Estimated by a model fitted to DFT

{"compound": "polar orthorhombic HfO2", "system": "Nb on Hf's site next to Si on Hf's site", "method": "surrogate HSE06", "remark": "shallow levels aren't counted", "E(0/-1) − E_VBM [eV]": 4.56}